Formula, Symmetry, Theory, Static k value
Cu3 Sc1 Se3, R-3, ML-r2SCAN and r2SCAN+rVV10, 20.1
Ca1 S1 Se1, Pca21, ML-DFT (r2SCAN), 13.2
As4 B1 Cu1 Si2, I-42m, ML-HSE06+D3, 12.3
K6 Si2 Te8 Zn1, P-1, ML-r2SCAN and HSE06, 8.1
Np(P2S6)2, P1, ML-r2SCAN and r2SCAN+rVV10, 8.2
Cs3O(PF6), P4/mbm, ML-r2SCAN and r2SCAN+rVV10, 6.7
Nb2O5, P21/m, ML-r2SCAN+U and HSE06, 25.2
Cl1 Ho1 O3 Te1, Pnma, ML-hybrid DFT (HSE06), 9.5
Ba2BSbO6, P-1, ML-PBEsol+U, 13.7
Se1 Te7 Zn8, P-42m, ML-r2SCAN and r2SCAN+rVV10, 10.3
Mg1 Mn1 S4 Sc1, C2/c, ML-HSE06+D3, 14.4
Ge2 O8 Sn1 Sr2, C2/m, ML-r2SCAN+U and HSE06, 8.6
Hf3Th3Cu2Si2S14, P-1, ML-r2SCAN and HSE06, 15.3
Al2 B2 O7 V1, R32, ML-r2SCAN+U and HSE06, 4.86
K2NaMg3As3O12, I-4, ML-DFT (r2SCAN), 7.3
Cd1 K2 Se2 Sn1 Te2, Fmm2, ML-r2SCANh, 9.9
Ba4 Ca3 O16 Si4 Sr1, P212121, ML-DFT (r2SCAN), 13.6
Fe3 Na1 O8, C2/m, ML-r2SCAN+U and HSE06, 12.3
C2 Hf1 N4, R-3, ML-DFT (r2SCAN), 10.0
As1 Be1 In7 Sb8, F-43m, ML-HSE06+D3, 14.8
YAl2F9, P-3m1, ML-DFT (r2SCAN), 5.37
Ge1 Nb1 O6 Y1, P21/c, ML-DFT (r2SCAN), 17.8
Au2 Ba1 Ge1 S3 Se1, P1, ML-r2SCAN and r2SCAN+rVV10, 12.1
Cr10 O11, P-1, ML-r2SCAN+U and HSE06, 12.8